Approximate values from a learned model for materials that may not exist (not calculations)

crystal  space group  theory  remark  result
Bi4ZnO9  P2/c  ML-r²SCAN  -  electronic permittivity 5.92
AlxGa1−xAs (x = 0.0625)/Zn0.625Cd0.375S0.5Te0.5 heterojunction on AlAs(001)  -  ML-HSE06 with spin–orbit coupling  this method failed a lab check  hole barrier from the first layer into the second 0.26 eV
FePt3Sn4  Cmce  ML-r²SCAN  -  bulk modulus 127 GPa
I4/mmm Pt2Si (112) on top of P41212 MgAs4 (100)  -  ML-r2SCAN+rVV10 with HSE06 band edges  this method failed a lab check  electron barrier 0.90 eV